Machine-learning estimates, not calculations

{"compound": "CuAl(001) on a NiSb2(010) substrate", "method": "ML-predicted r²SCAN+rVV10", "work of separation [J/m²]": 1.68}